# Values estimated by a neural network for possibly hypothetical materials (not calculations)

Formula	Space group	Theory	Interband ε2 (3 eV)
tetragonal Sr₂Ca₂₄Ti₃FeIr₂	P4/mmm, tetragonal	ML-DFT (r2SCAN)	3.51